Estimates, from a fitted model

For each compound: ML-estimated Debye temperature θ_D [K]; ML-estimated bulk modulus [GPa]; ML-estimated average volume per atom [Å^3]; ML-estimated energy of formation [eV/at.]
Tm3Al | 209, 58, 26.1, -0.29
P63/mcm Ce5NiSe3 | 205, 55, 26.4, -1.47
LiP2 | 438, 37.4, 18.10, -0.48
YbAu2Pb | 128, 82, 21.8, -0.58
Cu(NiSe)2 | 257, 89, 15.64, -0.30
KPd | 164, 25.4, 29.1, -0.03
Ni0.77Mn2.23Sn | 311, 92, 15.10, -0.16
SrGeP | 301, 51, 25.1, -0.80
TiBi | 218, 72, 23.6, -0.38
CeAs2 | 275, 73, 23.5, -1.14
NdNi3Os2Pb6O17 | 264, 106, 13.23, -1.44
ordered In0.5Al0.5Sb | 244, 52, 31.2, -0.21
V2Si | 585, 187, 13.31, -0.55
LaGa4CrB2 | 387, 111, 15.30, -0.39
Ca0.75Yb0.25Cu1.86P2 | 327, 90, 15.99, -0.69
LiPdSi2 | 406, 107, 14.59, -0.43